Learned estimates of DFT results for real and hypothetical materials:

Compound & Space group & Functional & Lightness (L*) \\
\hline
Zr2CaGa2Ge2 & Immm & ML-r2SCAN & 75.0 \\
Sr4Ca8IrRu2Au9 & Imm2 & ML-r2SCAN & 79.6 \\
LaSi₂ & P6₃/mmc & ML-r2SCAN & 79.6 \\
Li₂BaPbSn & P4/nmm & ML-r2SCAN & 72.7 \\
Lu₃Bi₂Te & I4/m & ML-r2SCAN & 68.4 \\
YAlBi & I4₁md & ML-r2SCAN & 75.6 \\
WGa₉Zn₂ & P4/mmm & ML-r2SCAN & 87.0 \\
HoNiCu4 & Cmmm & ML-r2SCAN & 83.5 \\
Ba3Al4Si2W & R-3 & ML-r2SCAN & 73.6 \\
CaAu₃Sn & P4/nmm & ML-r2SCAN & 84.7 \\
La₃Rh₉GeCo₂ & P-3m1 & ML-r2SCAN & 80.7 \\
MgPd₂Pt₂ & P4/mbm & ML-r2SCAN & 83.8 \\
AlZnCd2In14 & P-6m2 & ML-r2SCAN & 96.3 \\
ErPdTiAl & R3m & ML-r2SCAN & 77.8 \\
Mg₁₃Zr₃Zn₆PdRu₂ & P4mm & ML-r2SCAN & 82.1 \\
Cu2PdZn16 & R3m & ML-r2SCAN & 86.8 \\
Sr2Pd3Sb2 & C2/m & ML-r2SCAN & 71.6 \\
AgPbF & P6₃mc & ML-r2SCAN & 70.4 \\
Ta₃C₂Pd & P-3m1 & ML-r2SCAN & 78.6 \\
Hf3Ni2Sn3 & P-62m & ML-r2SCAN & 77.0 \\
LaIr₃Si₂ & P6/mmm & ML-r2SCAN & 80.6 \\
MgRh₂Pt₂ & P4/mbm & ML-r2SCAN & 86.2 \\
Sc₃Bi₇ & Cmmm & ML-r²SCAN+rVV10 & 83.4 \\
EuCaAg₂ & P4/mmm & ML-r2SCAN & 74.2 \\
Fe₃Ni₇Sn₁₄Ge₂ & I4/mcm & ML-r2SCAN & 81.0 \\
Mo2Se3 & C2/c & ML-r2SCAN & 70.2 \\
Sc₆InSe₅ & C2/m & ML-r²SCAN+rVV10 & 69.1 \\
Rh15Ge4 & I-43d & ML-r2SCAN & 85.6 \\
Ca₂ZrVCr₂Ag & P3m1 & ML-r2SCAN & 77.5 \\
Ir₂Ni₅Ru & Immm & ML-r2SCAN & 88.5 \\
Ta3Pt2Ru & P4/mmm & ML-r2SCAN & 80.7 \\
Ca₆Al₂Ga & Immm & ML-r2SCAN & 81.8 \\